Estimates for ideal, clean interfaces

Crystal, Theory, Remark, W_sep [J m⁻²]
Fm-3m Ag(110) on Fd-3m Ge(100), ML-r2SCAN+rVV10, this method failed a lab check: work of separation, 1.78
P63/mcm Zr5Al3C(10-10) on Pm-3m NiAl(110), ML-r2SCAN+rVV10, -, 3.25
I-4 Ni3P(110) on P6/mmm VB2(10-12), ML-r2SCAN+rVV10, -, 3.75
cubic Ag2O(110)/tetragonal InGaAs2(100) [zincblende (110)], ML-r2SCAN+rVV10, -, 1.37
P63/mmc Pt2B(0001) on I41/amd Sn(101), ML-r2SCAN+rVV10, -, 2.66
rhombohedral Bi(0001)/tetragonal Nb21S8(110), ML-r2SCAN+rVV10, -, 2.34
TiSi2(010) (Cmcm)/tetragonal Pt2Si(101), ML-r2SCAN+rVV10, -, 3.46
orthorhombic PtO2(010)/cubic Li3Sb(110), ML-r2SCAN+rVV10, -, 3.54
cubic SrHg(111)/cubic LaRh2(111), ML-r2SCAN+rVV10, -, 2.2
orthorhombic LaYO3(100)/cubic SrZrO3(110), ML-r2SCAN+rVV10, -, 2.79
Fm-3m Li3Sb(110) on Pnma Ca3SiO(100), ML-r2SCAN+rVV10, -, 0.86
NiAl(110) on LiNbO3(11−20) (lithium niobate structure), ML-r2SCAN+rVV10, this method failed a lab check: a work of adhesion's change between two substrates, 0.89
Cmc21 MoP2(010) on I41/a SrMoO4(101), ML-r2SCAN+rVV10, this method failed a lab check: work of separation, 0.35
rhombohedral Ni3Se2(10-11)/hexagonal LaSeF(10-10), ML-r2SCAN+rVV10, this method failed a lab check: work of separation, 0.58
CoAl(110)–rock salt-structured TaN(001) interface, ML-r2SCAN+rVV10, "this method has passed no lab check, and failed one on pairs that react", 3.14
tetragonal Mo5Si3(110)/orthorhombic Co2Si(001), ML-r2SCAN+rVV10, -, 4.4
cubic Fe(100)/tetragonal BaNb4O6(001), ML-r2SCAN+rVV10, -, 3
Ce(111)–diamond-structured C(111) interface, ML-r2SCAN+rVV10, this method failed its lab check, 2.15
Ca(001)–WSi2(101) interface, ML-r2SCAN+rVV10, "this method has passed no lab check, and failed one on pairs that react", 2.32
hexagonal Ho(10-10)/hexagonal LaCu2(10-11), ML-r2SCAN+rVV10, -, 2.39
P63mc MoN(11-20) on C2/c BiO2(100), ML-r2SCAN+rVV10, this method failed a lab check: work of separation, 3.93
hexagonal Ta2AlC(0001)/rhombohedral AlF3(0001), ML-r2SCAN+rVV10, this method failed a lab check: work of separation, 1.39
Sc(0001)–OsB2(110) interface, ML-r2SCAN+rVV10, "this method has passed no lab check, and failed one on pairs that react", 4.73
cubic CoGa(110)/orthorhombic LaRhO3(100), ML-r2SCAN+rVV10, this method failed a lab check: work of separation, 2.04
orthorhombic TaNi3(001)/orthorhombic ScGe(001), ML-r2SCAN+rVV10, -, 3.31
P63/mcm Zr5Si3(10-11) on P-3m1 SnS2(0001), ML-r2SCAN+rVV10, this method failed a lab check: work of separation, 3.16
cubic SrHg(110)/cubic Mo(110), ML-r2SCAN+rVV10, -, 2.3
Pm-3n V3Sb(111) on R-3m BaSiF6(11-20), ML-r2SCAN+rVV10, this method failed a lab check: work of separation, 0.71
RuAl(110) on IrSi(011) (MnP structure), ML-r2SCAN+rVV10, "this method has passed no lab check, and failed one on pairs that react", 4
TaN(10-11) (P-6m2)/cubic CoSi2(111), ML-r2SCAN+rVV10, -, 3.64
cubic Na(100)/orthorhombic BaSiO3(001), ML-r2SCAN+rVV10, this method failed a lab check: work of separation, 0.41
trigonal SrMg2As2(0001)/cubic GaP(111)B, ML-r2SCAN+rVV10, -, 1.21